Properties predicted by machine learning for materials that may not exist:

LiSbN2 (R-3m, No. 166), neutral vacancy on the N sublattice, N-rich conditions
functional: ML-r2SCAN+rVV10
defect formation enthalpy ΔHf: 1.80 eV

RuO2 (100)/MoSe2 (0001)
functional: ML-r2SCAN+rVV10
remark: this method failed a lab check
work of separation W_sep: 0.37 J/m^2

non-crystalline Si-Mg-O-N (cation ratio Si:Mg = 97:3, N/(N+O) = 0.15)
functional: ML-HSE06 hybrid DFT
remark: a learned potential made the glass
estimated bandgap with tail states: 5.04 eV

stannite copper magnesium tin selenide, antisite Cu on the Mg sublattice, at the defect's most favorable μ limit
functional: ML-r2SCAN with HSE06 band edges
remark: further charges may be stable
formation energy with the Fermi level at midgap: 0.26 eV

non-crystalline zirconium silicon hafnium oxide (Si/(Zr+Si+Hf) = 0.23, Hf/(Zr+Si+Hf) = 0.11)
functional: ML-r2SCAN meta-GGA
remark: a learned potential made the glass
εs: 17.4

NaNbO3 (sodium niobium oxide) (P2/c, No. 13)
functional: ML-r2SCAN+rVV10
electron band mass: 3.6 m0

Re/Si (111) metal-semiconductor junction
functional: ML-r2SCAN with HSE06 band edges
remark: this method failed a lab check
n-SBH: 0.53 eV

RuNi5 (P-62m, No. 189), (11-20) slab
functional: ML-r2SCAN meta-GGA
surface formation energy: 2.34 J/m^2

In0.0625Al0.5Ga0.4375As0.875P0.125/In0.1875Al0.8125P heterostructure, pseudomorphic on InP(001)
functional: ML-HSE06+SOC
remark: this method failed a lab check
conduction band step from In0.0625Al0.5Ga0.4375As0.875P0.125 to In0.1875Al0.8125P: -0.29 eV

non-crystalline SiTiAlOx (Si:Ti:Al = 80:14:6)
functional: ML-r2SCAN with HSE06's shift
remark: a learned potential made the glass; this method failed a lab check
estimated band gap energy by the Tauc method: 4.87 eV

YBi7O12 (R3, No. 146)
functional: ML-r2SCAN+U
bulk modulus K: 45.2 GPa

CuRuF7 (I-4m2, No. 119)
functional: ML-HSE06 hybrid DFT
electronic part of the relative permittivity (εel): 2.68